Machine-learning estimates, not calculations

TiGe2 (111) on a NaErS2 (10-14) substrate
functional: estimated r2SCAN+rVV10
remark: this method failed a lab check: work of separation
ideal work of separation (W_sep): 0.46 J m-2

Pbam Ru5Si3(010) on I4/mcm Co2B(101)
functional: estimated r2SCAN+rVV10
ideal work of separation (W_sep): 4.22 J m-2

Cu (111) on an anti-CdI2-type Nb2C (01−12) substrate
functional: estimated r2SCAN+rVV10
remark: this method has passed no lab check, and failed one on pairs that react
separation work: 3.13 J m-2

Pb (111) on a Mo-ended rhombohedral MoB2-type MoB2 (0001) substrate
functional: estimated r2SCAN+rVV10
remark: this method has passed no lab check, and failed one on pairs that react
separation work: 2.52 J m-2

La (111) on a TaN (110) (rock salt type) substrate
functional: estimated r2SCAN+rVV10
remark: this method has passed no lab check, and failed one on pairs that react
separation work: 3.49 J m-2

Fm-3m Al(110) on P21/m ZrSe3(101)
functional: estimated r2SCAN+rVV10
remark: this method failed a lab check: work of separation
ideal work of separation (W_sep): 1.1 J m-2

ZrTe (11-20) on a SmRh (100) substrate
functional: estimated r2SCAN+rVV10
ideal work of separation (W_sep): 2.83 J m-2

CoPt (100) on a ScTaO4 (110) substrate
functional: estimated r2SCAN+rVV10
remark: this method failed a lab check: work of separation
ideal work of separation (W_sep): 1.6 J m-2

LaOF (001) on a SmSF (001) substrate
functional: estimated r2SCAN+rVV10
ideal work of separation (W_sep): 1.49 J m-2

HfRu (100) on a Cu2ZnGeS4 (001) substrate
functional: estimated r2SCAN+rVV10
remark: this method failed a lab check: work of separation
ideal work of separation (W_sep): 2.89 J m-2

In (110) on a GaPO4 (10-12) substrate
functional: estimated r2SCAN+rVV10
remark: this method failed a lab check: work of separation
ideal work of separation (W_sep): 1.18 J m-2

Fm-3m TbTe(100) on Fm-3m Ag(100)
functional: estimated r2SCAN+rVV10
ideal work of separation (W_sep): 1.25 J m-2

P63/mmc C(0001) on I41/amd Mg2NF(001)
functional: estimated r2SCAN+rVV10
remark: this method failed a lab check: work of separation
ideal work of separation (W_sep): 0.42 J m-2

Pt2Si3 (0001) on a Ta (100) substrate
functional: estimated r2SCAN+rVV10
ideal work of separation (W_sep): 4.41 J m-2

Al (110) on a cubic SrZrO3 (100) substrate
functional: estimated r2SCAN+rVV10
remark: this method failed a lab check: work of separation
ideal work of separation (W_sep): 1.76 J m-2

P63/mmc Nb4AlC3(0001) on P63/mmc Hf(0001)
functional: estimated r2SCAN+rVV10
ideal work of separation (W_sep): 4.81 J m-2

Fm-3m Pd(100) on Pbca ZnSb(100)
functional: estimated r2SCAN+rVV10
remark: this method failed a lab check: work of separation
ideal work of separation (W_sep): 2.92 J m-2

Pm-3m VTc(100) on P4/mbm Mo3B2(110)
functional: estimated r2SCAN+rVV10
ideal work of separation (W_sep): 6.38 J m-2

P63/m Nb3Se4(10-10) on Pnma Co2Si(100)
functional: estimated r2SCAN+rVV10
ideal work of separation (W_sep): 2.33 J m-2

V (110) on a δ-MoN-type MoN (10−10) substrate
functional: estimated r2SCAN+rVV10
remark: this method has passed no lab check, and failed one on pairs that react
separation work: 5.14 J m-2

CoSi2 (111) on a PbSe (111) substrate
functional: estimated r2SCAN+rVV10
remark: this method failed a lab check: work of separation
ideal work of separation (W_sep): 0.79 J m-2

Fd-3m YPt2(110) on P4/mmm PdHg(101)
functional: estimated r2SCAN+rVV10
ideal work of separation (W_sep): 2.38 J m-2

RbI (100) on a SrHfO3 (010) substrate
functional: estimated r2SCAN+rVV10
ideal work of separation (W_sep): 0.47 J m-2

Ac (111) on a Cr3C (010) substrate
functional: estimated r2SCAN+rVV10
ideal work of separation (W_sep): 3.22 J m-2

IrO2 (100) on a Hf5Si3 (10-10) substrate
functional: estimated r2SCAN+rVV10
ideal work of separation (W_sep): 5.96 J m-2

AuZn (100) on a LaSF (101) substrate
functional: estimated r2SCAN+rVV10
remark: this method failed a lab check: work of separation
ideal work of separation (W_sep): 1.01 J m-2

SrMg (111) on a ZnGeO3 (0001) substrate
functional: estimated r2SCAN+rVV10
remark: this method failed a lab check: work of separation
ideal work of separation (W_sep): 1.94 J m-2

Pnma PtGe(101) on Fm-3m Rh(111)
functional: estimated r2SCAN+rVV10
ideal work of separation (W_sep): 3.55 J m-2

ZrRu (111) on a BaMg2As2 (0001) substrate
functional: estimated r2SCAN+rVV10
remark: this method failed a lab check: work of separation
ideal work of separation (W_sep): 2.97 J m-2

Ir4Si5 (10-1) on a Zr2Se (010) substrate
functional: estimated r2SCAN+rVV10
ideal work of separation (W_sep): 3.4 J m-2

MoP2 (010) on a Ti2InN (0001) substrate
functional: estimated r2SCAN+rVV10
ideal work of separation (W_sep): 3.7 J m-2

zinc-blende BN (100) on a VFeSb (100) substrate
functional: estimated r2SCAN+rVV10
ideal work of separation (W_sep): 2.24 J m-2